Machine-learning estimates, not calculations

estimated r²SCAN+rVV10 run on ZrMo2(110)/RbNdO2(10-14) stack (remark: this method failed a lab check: work of separation) finished: work of separation = 1.32 J/m2
estimated r²SCAN+rVV10 run on titanium disilicide (010) [Cmcm]/magnesium iodide (0001) stack (remark: this method failed a lab check: work of separation) finished: work of separation = 0.51 J/m2
estimated r²SCAN+rVV10 run on platinum ditelluride (0001)/V3Sb(100) stack finished: work of separation = 2.05 J/m2
estimated r²SCAN+rVV10 run on Nb3Se4(10-10)/hafnium(10-10) stack finished: work of separation = 2.01 J/m2
estimated r²SCAN+rVV10 run on Hf(0001) on MoN(0001) (δ-MoN structure) (remark: this method has passed no lab check, and failed one on pairs that react) finished: work of separation = 5.37 J/m2
estimated r²SCAN+rVV10 run on V2MoO8(010)/aluminum niobate (001) stack finished: work of separation = 1.6 J/m2
estimated r²SCAN+rVV10 run on niobium monoboride (001)/yttrium monosilicide (111) stack finished: work of separation = 2.77 J/m2
estimated r²SCAN+rVV10 run on terbium arsenide (100)/iron diarsenide (010) stack (remark: this method failed a lab check: work of separation) finished: work of separation = 0.79 J/m2